Rough figures, taken from calculations and perturbed at random.

Within approximate PBE0, the trap depth Ec − Et (2-/3-) for a pair made of an O monovacancy and a Mg substitutional on Hf (V_{O}–Mg_{Hf}) in m-HfO₂ (remark: at or just beyond a band edge in HSE06) comes to 0.22 eV.
Next is As for Si in plane 2 (site 4, with 1 Ni, 2 Ge and 2 Si as neighbours) at a contact of amorphous Ni0.50(Si,Ge)0.50 on Si0.5Ge0.5, sample 4, where approximate r2SCAN (Ansatz, on VASP's structure) puts the ΔE_seg (bulk reference) at -1.06 eV.
Within approximate r²SCAN, the complex binding energy for C_{N}⁻ + Hᵢ⁻ ⇌ (C_{N}-Hᵢ)²⁻ (> 0 is attractive) for a pair made of the H interstitial and a C substitutional on N (Hᵢ–C_{N}) in wurtzite AlN comes to -0.59 eV.
The entry for AlP0.0625Sb0.9375/InP0.4375Sb0.5625 on GaSb(001) records the approximate HSE06+SOC barrier height for electrons going from AlP₀.₀₆₂₅Sb₀.₉₃₇₅ to InP₀.₄₃₇₅Sb₀.₅₆₂₅ as about -0.73 eV.
